A fitted model's guesses for known or invented materials.

La6Ti2Ni2GeO16 (P1) by ML-r²SCAN+U => hole effective mass mp* 5.5 m_e
Nb₄O₁₅Sr₅ (P3̄c1), (0001) facet by ML-r2SCAN meta-GGA => surface energy 0.77 J/m²